Estimated by a model fitted to DFT

We ran ML-estimated HSE06 on interstitial H next to interstitial Ni in tungstenite (WS2) (P63/mmc) and found that its binding energy (positive if they attract) (between neutral defects) is 0.65 eV.
We ran surrogate HSE06 on the Al_B-Fe_i complex in h-BN and found that its binding energy when E_F lies at the conduction band's bottom is 1.32 eV.